Surrogate-model predictions

## h-boron nitride in P6₃/mmc, complex formed by Ge substituting for B and Al substituting for B
surrogate HSE results
binding energy (positive if they attract) (Fermi level at the valence band's top): 0.07 eV

## HfZrO4 in Pc, B on Zr's site next to Y on Hf's site, an ordered alloy
ML-estimated HSE results
binding energy (positive if they attract) (B_Zr(-1) + Y_Hf(-1) → B_Zr–Y_Hf(-2)): 0.25 eV

## 4H-silicon carbide in P6₃mc, complex formed by a F interstitial and Se substituting for Si
ML-HSE results
binding energy (positive if they attract) (Se_Si(0) + F_i(-1) → Se_Si–F_i(-1)): 0.55 eV

## InP (indium phosphide), complex formed by a Cr interstitial and Ta substituting for In
ML-HSE results
binding energy (positive if they attract) (between neutral defects): 0.62 eV

## monoclinic hafnium oxide, complex formed by N substituting for O and Lu substituting for Hf
ML-estimated HSE results
binding energy (positive if they attract) (Lu_Hf(-1) + N_O(+5) → Lu_Hf–N_O(+4)): 1.4 eV

## monoclinic zirconia, complex formed by F substituting for O and Cu substituting for Zr
surrogate HSE results
remark: shallow levels aren't counted
transition level above valence band (-1/-2): 2.8 eV

## Si (silicon), complex formed by a Cu interstitial and a substitutional S impurity
estimated HSE results
binding energy (positive if they attract) (S_Si(0) + Cu_i(0) → S_Si–Cu_i(0)): 1.14 eV

## GaAs (gallium arsenide), complex formed by Cd substituting for Ga and Al substituting for Ga
estimated HSE results
binding energy (positive if they attract) (Al_Ga(0) + Cd_Ga(-1) → Al_Ga–Cd_Ga(-1)): 0.01 eV